formula	symmetry	theory	ΔH_f [eV atom⁻¹]
Sr8Bi8O19	P21/m	ML-r²SCAN+U	-2.16
MnIrPt	P4mm	ML-r2SCAN	-0.37
NaCa2Br5	Cmcm	ML-HSE06	-2.09
Li2BeZnAs2	I-42d	ML-r2SCAN	-0.57
Sr12P6Al	Im-3	ML-r²SCAN+rVV10	-0.93
LiAgEr2Se4	Pc	ML-r2SCAN	-1.67
Cr2Ga2FeCoNi2	Pm	ML-r2SCAN	-0.10
YSiO	R-3m	ML-PBEsol	-2.22
Mg3SbN	P63/mmc	ML-r2SCAN	-0.71
RhZn2Au	R-3m	ML-r2SCAN	-0.33
SiNi(AlO3)2	R-3	ML-r²SCAN+U	-2.83
CaPd6Si2	P4/mmm	ML-r2SCAN	-0.66